Surrogate-model predictions for materials that may not exist:

With an ML model of a learned potential, we obtain for amorphous S0.83Si0.09Sb0.08 a ρ_mass of 2.3 g/cm³. With an ML model of a learned potential, we obtain for amorphous Te0.43As0.27S0.24Ga0.06 a ρ_mass of 4.7 g/cm³. Calculations on amorphous S37Ga11Si52 with an ML model of a learned potential yield a ρ_mass of 2.8 g/cm³. Calculations on amorphous aluminum silicon yttrium oxynitride (Al0.44Si0.44Y0.12O1.294N0.284) with an ML model of a learned potential yield a ρ_mass of 3.1 g/cm³. Calculations on amorphous O0.77Ge0.16S0.05Si0.02 with an ML model of a learned potential yield a ρ_mass of 3.2 g/cm³. With an ML model of a learned potential, we obtain for amorphous S0.58Si0.24Te0.18 a ρ_mass of 2.5 g/cm³. With an ML model of a learned potential, we obtain for amorphous Ga0.52Se0.29S0.14Ge0.05 a ρ_mass of 4.4 g/cm³. With an ML model of a learned potential, we obtain for amorphous Se0.7Si0.13As0.1Ge0.07 a ρ_mass of 3.6 g/cm³. With an ML model of a learned potential, we obtain for amorphous tantalum silicon oxynitride (Ta0.69Si0.31O1.824N0.347) a ρ_mass of 5.7 g/cm³. Calculations on amorphous silicon aluminum yttrium oxynitride (Si0.58Al0.36Y0.06O1.215N0.384) with an ML model of a learned potential yield a ρ_mass of 2.8 g/cm³. Calculations on amorphous Ge0.55S0.28Ga0.09Te0.08 with an ML model of a learned potential yield a ρ_mass of 4.3 g/cm³. With an ML model of a learned potential, we obtain for amorphous Mg65Si35 oxynitride with 13% N a ρ_mass of 2.8 g/cm³. Calculations on amorphous S0.71As0.18Si0.11 with an ML model of a learned potential yield a ρ_mass of 2.3 g/cm³. Calculations on amorphous Si82Mg18 oxynitride with 14% N with an ML model of a learned potential yield a ρ_mass of 2.5 g/cm³. Calculations on amorphous silicon scandium oxynitride (Si0.94Sc0.06O1.09N0.587) with an ML model of a learned potential yield a ρ_mass of 2.6 g/cm³. Calculations on amorphous silicon indium aluminum oxynitride (Si0.75In0.19Al0.06O1.058N0.545) with an ML model of a learned potential yield a ρ_mass of 3.1 g/cm³.